ML-r²SCAN gives triclinic AgIn8P7F48 [P1] a cohesive energy of 3.98 eV/atom.
ML-r²SCAN gives Pd5ZnAl6 [Cmmm] a cohesive energy of 4.35 eV/atom.
ML-r²SCAN gives hexagonal SnV4C2P [P-6m2] a cohesive energy of 5.65 eV/atom.
ML-r²SCAN gives orthorhombic Zn6AuNb [Amm2] a cohesive energy of 2.45 eV/atom.
ML-r²SCAN gives orthorhombic GaV3N [Cmmm] a cohesive energy of 5.07 eV/atom.
ML-r²SCAN gives SrHg2P2 [Pnma] a cohesive energy of 2.42 eV/atom.
ML-r²SCAN+rVV10 predicts that tetragonal VCl3F2 [I-4] has a cohesive energy of 3.74 eV/atom.
ML-r²SCAN predicts that Sc4Zr4C7 [P2/m] has a cohesive energy of 6.93 eV/atom.
ML-r²SCAN predicts that tetragonal Al4Cu4AgB2Ru2 [I4mm] has a cohesive energy of 4.72 eV/atom.
ML-r²SCAN+rVV10 predicts that monoclinic Th2TlK3O6 [C2/m] has a cohesive energy of 5.57 eV/atom.
ML-r²SCAN gives cubic NiPt7 [Fm-3m] a cohesive energy of 5.58 eV/atom.
ML-r²SCAN predicts that trigonal PdLi2F6 [P321] has a cohesive energy of 3.68 eV/atom.
ML-r²SCAN gives orthorhombic In4Rh2Ti5 [Pbam] a cohesive energy of 4.48 eV/atom.
ML-r²SCAN gives SrMg4Si3 [P4/mmm] a cohesive energy of 3.17 eV/atom.
ML-r²SCAN gives triclinic ScZnF4 [P1] a cohesive energy of 4.85 eV/atom.
ML-r²SCAN predicts that monoclinic Ti5CO2Br2 [C2/m] has a cohesive energy of 5.55 eV/atom.
ML-r²SCAN+rVV10 gives orthorhombic Rb5P2Br2 [Cmce] a cohesive energy of 2.72 eV/atom.
ML-r²SCAN predicts that K8Bi2PdS10 [C2/m] has a cohesive energy of 3.09 eV/atom.
ML-r²SCAN+rVV10 predicts that orthorhombic ZrCd3S5 [C2221] has a cohesive energy of 3.86 eV/atom.
ML-r²SCAN predicts that orthorhombic Ir3Cu4Zn23Sr5 [Fmm2] has a cohesive energy of 2.52 eV/atom.
ML-r²SCAN gives Cs2Tl3F5 [C2/m] a cohesive energy of 3.42 eV/atom.
ML-r²SCAN gives tetragonal PdRhLa2 [P4/mmm] a cohesive energy of 5.13 eV/atom.
ML-r²SCAN+rVV10 gives Mn2Te3Se [Pm] a cohesive energy of 3.34 eV/atom.
ML-r²SCAN gives orthorhombic In4Cu2La [Pnma] a cohesive energy of 3.40 eV/atom.